Surrogate-model predictions

{"compound": "3C-SiC", "system": "C in place of one Si atom next to Pt at a Si site", "method": "ML-predicted HSE06", "binding energy evaluated at the valence band's top [eV]": 0.39}
{"compound": "wurtzite GaN", "space_group": "P63mc", "system": "Si_Ga-Ti_Ga complex", "method": "ML-estimated HSE06", "binding energy (positive if they attract) (Si_Ga(+1) + Ti_Ga(+1) → Si_Ga–Ti_Ga(+2)) [eV]": -0.43}
{"compound": "crystalline InGaZnO4, with Ga and Zn ordered in rows", "system": "1NN complex of Ge at a site normally held by Ga with a single Li interstitial", "method": "surrogate HSE06", "pair binding energy for a Fermi level at the valence band's top [eV]": -0.34}
{"compound": "wurtzite AlN", "system": "O at a N site paired with an extra, interstitial Ni atom", "method": "estimated HSE06", "defect-pair binding energy for O_N(+1) + Ni_i(+2) → O_N–Ni_i(+3) [eV]": -1.62}
{"compound": "monoclinic Ga2O3", "system": "1NN complex of Mg at a site normally held by Ga with Mo at a site normally held by Ga", "method": "ML-predicted HSE06", "neutral complex dissociation energy [eV]": 2.84}
{"compound": "θ-Al2O3", "system": "N on O's site next to interstitial Li", "method": "ML-estimated HSE06", "fixed-charge binding energy for N_O(+1) + Li_i(+1) → N_O–Li_i(+2) [eV]": -0.55}
{"compound": "diamond-cubic Ge", "space_group": "Fd-3m", "system": "Be on the Ge sublattice next to N at a site normally held by Ge", "method": "surrogate HSE06", "binding energy at E_F = the valence band's top [eV]": 1.03}
{"compound": "2H-WSe2", "space_group": "P63/mmc", "system": "Na_W-Ti_W complex", "method": "ML-HSE06", "binding energy (positive if they attract) (Fermi level at mid-gap) [eV]": 0.51}
{"compound": "rutile GeO2", "system": "sulfur at an oxygen site beside nitrogen in place of one oxygen atom", "method": "estimated HSE06", "binding energy of the pair in charge state +1 [eV]": 1.18}
{"compound": "polar orthorhombic HfO2", "system": "C atom occupying an O site beside B on the Hf site", "method": "ML-estimated HSE06", "binding energy with pair and constituents neutral [eV]": 4.51}
{"compound": "zinc-blende GaAs", "system": "vacancy of Ga next to interstitial Fe", "method": "estimated HSE06", "binding energy (positive if they attract) (v_Ga(-1) + Fe_i(+1) → v_Ga–Fe_i(0)) [eV]": 1.3}
{"compound": "baddeleyite (ZrO2)", "system": "interstitial O atom with C at an interstitial site as its nearest neighbour", "method": "ML-HSE06", "binding energy of the pair in charge state -1 [eV]": 1.06}
{"compound": "c-Si", "system": "Sn at a site normally held by Si and an extra Mn atom between lattice sites on neighbouring sites", "method": "ML-predicted HSE06", "binding energy (positive if they attract) (Sn_Si(0) + Mn_i(+1) → Sn_Si–Mn_i(+1)) [eV]": 0.17}
{"compound": "3C-GaP", "system": "Ca on Ga's site next to In on Ga's site", "method": "ML-predicted HSE06", "E_B (neutral) [eV]": -0.04}
{"compound": "α-quartz SiO2", "system": "N on O's site next to interstitial Cu", "method": "surrogate HSE06", "complex binding energy with E_F at mid-gap [eV]": 2.01}
{"compound": "diamond", "system": "Pt on C's site next to interstitial C", "method": "ML-predicted HSE06", "binding energy for Pt_C(+1) + C_i(+1) → Pt_C–C_i(+2) [eV]": 3.35}
{"compound": "zinc-blende ZnSe", "system": "single Ga atom replacing Zn with the Zn vacancy as its nearest neighbour", "method": "ML-HSE06", "association energy for Ga_Zn(+1) + v_Zn(0) → Ga_Zn–v_Zn(+1) [eV]": 0.31}
{"compound": "cubic BN", "system": "S in place of one N atom beside a Cd atom occupying a B site", "method": "ML-predicted HSE06", "binding energy (positive if they attract) (Cd_B(-1) + S_N(+1) → Cd_B–S_N(0)) [eV]": 0.62}
{"compound": "zinc-blende InP", "system": "interstitial C atom adjacent to substitutional As on the In site", "method": "surrogate HSE06", "binding energy (attraction positive) for As_In(+1) + C_i(0) → As_In–C_i(+1) [eV]": 1.26}
{"compound": "sinoite (Si2N2O)", "system": "Mg on the Si sublattice and As at a site normally held by N on neighbouring sites", "method": "ML-estimated HSE06", "charge-conserving binding energy for As_N(+1) + Mg_Si(0) → As_N–Mg_Si(+1) [eV]": 3.3}
{"compound": "wurtzite ZnO", "space_group": "P63mc", "system": "Na_Zn-F_i pair", "method": "estimated HSE06", "binding energy of the neutral pair [eV]": 1.42}
{"compound": "cubic Y2O3", "space_group": "Ia-3", "system": "Fe_Y-Zn_Y pair", "method": "ML-HSE06", "energy gain upon Fe_Y(+1) + Zn_Y(0) → Fe_Y–Zn_Y(+1) [eV]": 0.68}
{"compound": "HfSiO4", "space_group": "I41/amd", "system": "substitutional Sc on the Si site immediately neighbouring a single Be interstitial", "method": "ML-predicted HSE06", "binding energy of the complex formed via Sc_Si(0) + Be_i(+2) → Sc_Si–Be_i(+2) [eV]": 0.59}
{"compound": "bixbyite In2O3", "space_group": "Ia-3", "system": "single H interstitial in the first coordination shell of a single H interstitial", "method": "surrogate HSE06", "binding energy for all-neutral constituents [eV]": -0.28}